Surrogate-model predictions

1. monoclinic HfO2 [No. 14], N_i-Li_i: ML-estimated HSE06 (remark: shallow levels aren't counted) transition level (+4/+3) above Ev 0.96 eV